# Values estimated by a neural network (not simulated directly)

When the CdZnTe2(100) [zincblende (110)]/Te(10-10) interface is calculated with ML-r2SCAN+rVV10 (remark: this method failed a lab check), the W_sep is 0.24 J/m2.
We ran ML-r2SCAN+rVV10 on the Cu(100)/DyCl3(001) interface (remark: this method failed a lab check) and found that its W_sep is 0.37 J/m2.
We ran ML-r2SCAN+rVV10 on the WN(0001)/LaOF(101) interface (remark: this method failed a lab check) and found that its W_sep is 1.76 J/m2.
When the TbB12(100) (Fm-3m)/KNdTe2(10-14) interface is calculated with ML-r2SCAN+rVV10 (remark: this method failed a lab check), the W_sep is 0.94 J/m2.
We ran ML-r2SCAN+rVV10 on the MgMoN2(10-10)/SnS2(0001) interface (remark: this method failed a lab check) and found that its W_sep is 0.92 J/m2.
We ran ML-r2SCAN+rVV10 on the Ni3Sn4(001)/Rb3NbO4(110) (I-43m) interface (remark: this method failed a lab check) and found that its W_sep is 0.62 J/m2.
We ran ML-r2SCAN+rVV10 on Fm-3m CoO(100) on P-3m1 HfSe2(0001) (remark: this method failed a lab check) and found that its W_sep is 0.60 J/m2.
We ran ML-r2SCAN+rVV10 on the TaC(100)/MnTe(10-12) interface (remark: this method failed a lab check) and found that its W_sep is 0.92 J/m2.
We ran ML-r2SCAN+rVV10 on the PtTe(0001)/LaMg3(100) interface (remark: this method failed a lab check) and found that its W_sep is 1.64 J/m2.
When Im-3m K(110) on Fm-3m Pb(100) is calculated with ML-r2SCAN+rVV10 (remark: this method failed a lab check), the W_sep is 0.69 J/m2.
We ran ML-r2SCAN+rVV10 on P6222 NbSi2(10-10) on Fm-3m MgO(100), fit 2 (remark: this method failed a lab check) and found that its W_sep is 1.07 J/m2.
When P4/nmm NaMgAs(101) on F-43m BP(111)B is calculated with ML-r2SCAN+rVV10 (remark: this method failed a lab check), the W_sep is 1.28 J/m2.
We ran ML-r2SCAN+rVV10 on the TaSb2(10-1)/Ba2SnO4(001) interface (remark: this method failed a lab check) and found that its W_sep is 0.42 J/m2.
When the Sn(100)/CrCl3(0001) interface is calculated with ML-r2SCAN+rVV10 (remark: this method failed a lab check), the W_sep is 0.30 J/m2.
We ran ML-r2SCAN+rVV10 on Pn-3m SiC2N4(111) on Fm-3m Na2Se(111) (remark: this method failed a lab check) and found that its W_sep is 0.91 J/m2.
We ran ML-r2SCAN+rVV10 on the MoGe2(101)/NbSi2(0001) interface, fit 4 (remark: this method failed a lab check) and found that its W_sep is 3.43 J/m2.
When the ScB12(110)/HfRu(100) interface, fit 3 is calculated with ML-r2SCAN+rVV10 (remark: this method failed a lab check), the W_sep is 5.18 J/m2.
We ran ML-r2SCAN+rVV10 on the Al(100)/GaAs(110) interface (remark: this method failed a lab check) and found that its W_sep is 0.98 J/m2.
We ran ML-r2SCAN+rVV10 on F-43m AlAs(110) on I-4 ZnAl2Se4(100) (remark: this method failed a lab check) and found that its W_sep is 0.52 J/m2.
When the La2O2S(01-11)/AgGaS2(101) interface is calculated with ML-r2SCAN+rVV10 (remark: this method failed a lab check), the W_sep is 0.70 J/m2.
We ran ML-r2SCAN+rVV10 on the Cu2HgGeS4(001)/AlAs(110) interface (remark: this method failed a lab check) and found that its W_sep is 0.51 J/m2.
We ran ML-r2SCAN+rVV10 on the Ba2BeN2(001) (I4/mmm)/BP(110) interface (remark: this method failed a lab check) and found that its W_sep is 0.79 J/m2.
We ran ML-r2SCAN+rVV10 on the K2SnCl6(100)/Gd2O3(110) interface (remark: this method failed a lab check) and found that its W_sep is 0.40 J/m2.
We ran ML-r2SCAN+rVV10 on the Sn(101)/YScO3(001) interface (remark: this method failed a lab check) and found that its W_sep is 0.91 J/m2.